Task: estimate the ML-r²SCAN result for YBiTe₃ (Pnma).
Answer: electronic contribution to the dielectric constant from r2SCAN 11.9

Task: estimate the ML-r²SCAN result for RaCaTa₂Ti₂V₂O₁₆ (P3̄m1).
Answer: ε_inf 4.45

Task: estimate the ML-r²SCAN result for strontium cyanamide (SrCN₂) (P2₁/c).
Answer: electronic contribution to the dielectric constant from r2SCAN 3.21

Task: estimate the ML-HSE result for RbK2ZrF7 (Cm).
Answer: ε_inf 1.95

Task: estimate the ML-r2SCANh result for ZnAl₂SnO₅ (I4mm).
Answer: ε_inf 3.76

Task: estimate the ML-r2SCAN+U and HSE06 result for Mg₂PWO₆ (P6₃mc).
Answer: ε_inf 3.55

Q: What does ML-r²SCAN give for Cd₂OTe (I4̄2d)?
A: The electronic contribution to the dielectric constant from r2SCAN is 8.6.

Task: estimate the ML-r2SCAN and r2SCAN+rVV10 result for TeS (P3121).
Answer: ε_inf 11.6

Task: estimate the ML-HSE result for LiUSn₂₁Ge₃O₅₁ (P2₁).
Answer: ε_inf 4.00

Q: What does ML-HSE give for RaFe₂OS₂ (Pmmn)?
A: The ε_inf is 5.97.

Task: estimate the ML-r²SCAN result for Ag₁₅Au₂Ir₁₅S₃₂ (C2/m).
Answer: electronic contribution to the dielectric constant from r2SCAN 11.7

Q: What does ML-HSE give for KPt₂Se₃ (P312)?
A: The ε_inf is 8.3.

Task: estimate the ML-r2SCAN+U and HSE06 result for Co2SiO4 (Imma).
Answer: ε_inf 3.74

Q: What does ML-HSE give for Co(C4H6N8)(N3)2 (P-1)?
A: The ε_inf is 3.03.

Q: What does ML-PBEsol+U give for ordered Cs₀.₅Na₀.₅MoO₂ (C2/m)?
A: The ε_inf is 4.86.

Q: What does ML-r2SCANh give for Cd₃ZnSi₃Sb₆Se (R3)?
A: The ε_inf is 11.5.

Q: What does ML-r²SCAN give for CaAlSiO₄Cl (C2/c)?
A: The electronic contribution to the dielectric constant from r2SCAN is 2.96.

Task: estimate the ML-r²SCAN result for Li₂CuPO₄ (Pmn2₁).
Answer: ε_inf 3.04

Task: estimate the ML-HSE result for Cs2NaLaF6 (Fm-3m).
Answer: ε_inf 2.18

Q: What does ML-r²SCAN give for MgAlPSe (R3m)?
A: The electronic contribution to the dielectric constant from r2SCAN is 5.66.

Task: estimate the ML-HSE result for Sn(PO4)F (C2/m).
Answer: ε_inf 2.66

Q: What does ML-r2SCAN and r2SCAN+rVV10 give for HgCAs₂ (P2₁3)?
A: The ε_inf is 9.5.

Task: estimate the ML-r2SCAN and HSE06 result for Ca₂Al₂Te₂S₃ (P3̄m1).
Answer: ε_inf 5.07

Task: estimate the ML-HSE result for CaSr₄Au₂O₈ (I4/mmm).
Answer: ε_inf 4.06